ML-HSE06 + SOC gives the Si0.625Ge0.25Sn0.125/Si heterojunction on Si0.75Ge0.25(110) (remark: this method failed a lab check) a conduction band offset ΔEc (positive if lower in Si0.625Ge0.25Sn0.125) of 0.0 eV.
ML-DD-RSH-CAM gives Ga on Sr's site in Sr3Ga2N4 (C2/c) (remark: further charges may be stable) a transition level ε(+1/0) measured from the VBM of 2.1 eV.
ML-r2SCAN+rVV10 with HSE06 band edges predicts that Pt3Sn(111) on CaF2(110) (fluorite structure) has an Ec − EF at the interface of 4.9 eV.
ML-r2SCAN+U predicts that KFeGe2SiO8 (Pmna) has a hole mass of 12 m_0.
ML-RPBE gives GaSiAs (010) (Pmn2_1) a RPBE adsorption energy of CO of -0.2 eV.
ML-HSE06 + SOC predicts that the InxGa1−xAs (x = 0.5)/InxAl1−xAs (x = 0.5625) heterojunction on GaSb(001) (remark: this method failed a lab check) has a valence band offset ΔEv (positive if lower in In0.5625Al0.4375As) of 0.3 eV.
ML-DFT-r2SCAN predicts that Cs2K4Ac3F15 (P-1) (remark: without LO-TO splitting) has a highest phonon wavenumber at q = 0 (without LO–TO splitting) of 394 cm⁻¹.
ML-DFT-r2SCAN gives a crystalline HfMoC2 gate on HfO2 (remark: a learned potential made the glass) a work of separation W_sep without relaxation of 2.0 J/m2.
ML-r2SCAN+rVV10 with HSE06 band edges gives P3221 CaIr2P2(0001) on Cmcm Ta3N5(001) a valence band offset ΔEv (positive if lower in Ta3N5) of 1.8 eV.
ML-r2SCAN+rVV10 predicts that Ti4V3 (R-3m) has a shear modulus of elasticity of 37 GPa.
ML-DFT-r2SCAN predicts that Ca7Ni13 (Pmna) has an electrical resistivity at 300 K of 32 uOhm cm.
ML-r2SCAN+rVV10 with HSE06 band edges gives 1L α-In2Se3 (octahedral In down)/Ir (111) (remark: this method failed a lab check) an Ec − EF at the interface of -0.3 eV.
ML-DFT-r2SCAN predicts that ScMg2ZrAg2Au2 (P-4m2) has a predicted band-gap energy of 0.0 eV.
ML-DFT-r2SCAN gives W3VNi4Al4 (Pmmm) a predicted band-gap energy of 0.0 eV.
ML-DFT-r2SCAN predicts that MnAl3Cu12Pt36Rh12 (P-62m) has an electrical resistivity at 300 K of 38 uOhm cm.
ML-DFT-r2SCAN predicts that Mo3O4F4 (P3m1) has an E_form of -2.4 eV/atom.